Ga₁₇Fe₇Se₂₈S₄ (P-1, triclinic) by ML-r2SCAN+rVV10 => spacing of the two lowest conduction bands in the spin channel of the CBM 0.07 eV
Co2MnO6 (Cmce) by ML-r2SCAN+U => spacing of the two lowest conduction bands in the spin channel of the CBM 0.05 eV
barium strontium iron oxide BaSrFe₄O₇ (Cc, monoclinic) by ML-r2SCAN+U => spacing of the two lowest conduction bands in the spin channel of the CBM 0.00 eV
gadolinium chromium oxide Gd₃CrO₇ (P-1, triclinic) by ML-r²SCAN => spacing of the two lowest conduction bands in the spin channel of the CBM 0.20 eV
La₂TiMnCo₂O₉ (P-1, triclinic) by ML-r2SCAN+U => spacing of the two lowest conduction bands in the spin channel of the CBM 0.18 eV
rubidium yttrium copper sulfide RbY₂CuS₄ (Cmcm, orthorhombic) by ML-r²SCAN => spacing of the two lowest conduction bands in the spin channel of the CBM 0.07 eV
BaMg₆Al₇Cr₉Co₂O₃₅ (P2₁/c, monoclinic) by ML-r2SCAN+U => spacing of the two lowest conduction bands in the spin channel of the CBM 0.01 eV
sodium manganese chromium fluoride Na₂Mn₃Cr₄F₂₀ (P2₁/c, monoclinic) by ML-r2SCAN+U => spacing of the two lowest conduction bands in the spin channel of the CBM 0.02 eV
CoP₄N₂H₄Cl₂ (Cmmm, orthorhombic) by ML-r2SCAN+rVV10 => spacing of the two lowest conduction bands in the spin channel of the CBM 0.10 eV
RaLi4CaCu2F12 (P6222) by ML-r²SCAN => spacing of the two lowest conduction bands in the spin channel of the CBM 0.01 eV
ZnCoMn3O8 (Cm) by ML-r2SCAN+U => spacing of the two lowest conduction bands in the spin channel of the CBM 0.21 eV
nickel tin oxide NiSnO₃ (R-3, rhombohedral) by ML-r2SCAN+U => spacing of the two lowest conduction bands in the spin channel of the CBM 1.88 eV
CrSn9As2F27 (Pna21) by ML-r2SCAN+U => spacing of the two lowest conduction bands in the spin channel of the CBM 0.02 eV
barium lanthanum nickel oxide Ba₂LaNi₆O₁₂ (Pba2, orthorhombic) by ML-r2SCAN+U => spacing of the two lowest conduction bands in the spin channel of the CBM 0.01 eV
rubidium gadolinium yttrium sulfide Rb₂GdYS₄ (P-3m1, trigonal) by ML-r2SCAN+rVV10 => spacing of the two lowest conduction bands in the spin channel of the CBM 0.01 eV
cesium mercury plutonium selenide CsHgPuSe₃ (Cmcm, orthorhombic) by ML-r2SCAN+rVV10 => spacing of the two lowest conduction bands in the spin channel of the CBM 0.04 eV